Estimated by a model fitted to DFT

estimated HSE06 gives K on Al's site next to Si on Al's site in wurtzite AlN (space group P63mc) a binding energy ((K<sub>Al</sub>–Si<sub>Al</sub>)<sup>••</sup> from K<sub>Al</sub><sup>•</sup> + Si<sub>Al</sub><sup>•</sup>, energy released on pairing) of 0.2 eV.